Surrogate-model predictions

V(110) on Sn-ended CaSnO3(010) (orthorhombic perovskite structure) was studied in estimated r²SCAN+rVV10 (remark: this method failed a lab check: a work of adhesion's change between two substrates), where its work of separation equals 4.72 J/m².
I4/m Ba2CaWO6(112) on P4/nmm SrHCl(001) was studied in estimated r²SCAN+rVV10, where its work of separation equals 0.7 J/m².
Within estimated r²SCAN+rVV10, a hexagonal TaSi2(0001)/hexagonal WN(10-10) junction is found to have a work of separation of 2.46 J/m².
a hexagonal Ru(0001)/orthorhombic perovskite YScO3(110) junction was studied in estimated r²SCAN+rVV10 (remark: this method failed a lab check: work of separation), where its work of separation equals 1.54 J/m².
a body-centered cubic W(110)/orthorhombic CoAsS(010) junction was studied in estimated r²SCAN+rVV10 (remark: this method failed a lab check: work of separation), where its work of separation equals 2.93 J/m².
an orthorhombic PtGe2(010)/cubic RhSi(100) junction was studied in estimated r²SCAN+rVV10, where its work of separation equals 2.01 J/m².
a rhombohedral RbSmS2(0001)/hexagonal BaAgSb(0001) junction was studied in estimated r²SCAN+rVV10, where its work of separation equals 0.87 J/m².
a tetragonal WSi2(110)/cubic InSb(111)A junction was studied in estimated r²SCAN+rVV10 (remark: this method failed a lab check: work of separation), where its work of separation equals 1.67 J/m².
a hexagonal Sr(10-10)/cubic V3Sn(100) junction was studied in estimated r²SCAN+rVV10, where its work of separation equals 1.83 J/m².
Within estimated r²SCAN+rVV10, an orthorhombic ZrSi(010)/cubic CsAu(100) junction (remark: this method failed a lab check: work of separation) is found to have a work of separation of 1.1 J/m².
Within estimated r²SCAN+rVV10, a cubic Laves phase MgCu2(100)/monoclinic TiS3(001) junction (remark: this method failed a lab check: work of separation) is found to have a work of separation of 1.21 J/m².
Within estimated r²SCAN+rVV10, Pnma Cr3C2(001) on I4/mmm Ba2ZrS4(001) (remark: this method failed a lab check: work of separation) is found to have a work of separation of 1.64 J/m².
Within estimated r²SCAN+rVV10, Pnma Sr3GeO(100) on P31c Ge3N4(10-10) is found to have a work of separation of 2.9 J/m².
Within estimated r²SCAN+rVV10, a body-centered cubic Na(110)/hexagonal Ba4Ta2O9(10-10) junction (remark: this method failed a lab check: work of separation) is found to have a work of separation of 0.41 J/m².
Within estimated r²SCAN+rVV10, a cubic Ta3Al2C(110)/ilmenite-type CaSnO3(10-14) junction (remark: this method failed a lab check: work of separation) is found to have a work of separation of 2.21 J/m².
a hexagonal AuSn(10-10)/cubic LaSb(100) junction was studied in estimated r²SCAN+rVV10, where its work of separation equals 1 J/m².
Within estimated r²SCAN+rVV10, the Pb(111)/anatase-type TiO2(101) interface (remark: this method failed a lab check: a work of adhesion's change between two substrates) is found to have a work of separation of 0.43 J/m².
an orthorhombic Pd3Te2(021)/tetragonal LaCuOS(001) junction was studied in estimated r²SCAN+rVV10 (remark: this method failed a lab check: work of separation), where its work of separation equals 1.34 J/m².
Within estimated r²SCAN+rVV10, P4/mbm Hf3Si2(110) on Pm-3m Pd3Sn(111) is found to have a work of separation of 3.89 J/m².
the Sb(0001)/PtSi(011) interface was studied in estimated r²SCAN+rVV10 (remark: this method has passed no lab check, and failed one on pairs that react), where its work of separation equals 0.88 J/m².
Within estimated r²SCAN+rVV10, a fcc Cu(110)/cubic ZrB12(111) junction is found to have a work of separation of 3.86 J/m².
an orthorhombic Pd7Se4(110)/hexagonal Ta2GaC(0001) junction was studied in estimated r²SCAN+rVV10, where its work of separation equals 4.09 J/m².
an orthorhombic Pd3S(110)/monoclinic SrNb2O6(010) junction was studied in estimated r²SCAN+rVV10 (remark: this method failed a lab check: work of separation), where its work of separation equals 0.94 J/m².
a cubic Rb2Se(111)/rhombohedral Ga2O3(0001) junction was studied in estimated r²SCAN+rVV10, where its work of separation equals 0.79 J/m².
I4/mmm Mn2Au(103) on Pm-3m TbHg(100) was studied in estimated r²SCAN+rVV10, where its work of separation equals 2.82 J/m².
Within estimated r²SCAN+rVV10, a bct In(101)/tetragonal Ga2AsP(001) [zincblende (100)] junction (remark: this method failed a lab check: work of separation) is found to have a work of separation of 1.13 J/m².
a trigonal SiO2(01-11)/B1 KF(100) junction was studied in estimated r²SCAN+rVV10, where its work of separation equals 0.41 J/m².
Within estimated r²SCAN+rVV10, Pd(001) on W2C(101) (ζ-Fe2N structure) (remark: this method has passed no lab check, and failed one on pairs that react) is found to have a work of separation of 4.35 J/m².
Within estimated r²SCAN+rVV10, Fm-3m NaI(110) on Pm-3m SrTiO3(110) is found to have a work of separation of 0.46 J/m².
Within estimated r²SCAN+rVV10, an orthorhombic LaRh(010)/trigonal Ti2O(01-11) junction is found to have a work of separation of 2.06 J/m².
Within estimated r²SCAN+rVV10, an orthorhombic CoB(001)/loellingite FeAs2(010) junction (remark: this method failed a lab check: work of separation) is found to have a work of separation of 2.71 J/m².
a cubic SrMg(100)/tetragonal Ti2N(110) junction was studied in estimated r²SCAN+rVV10, where its work of separation equals 2.2 J/m².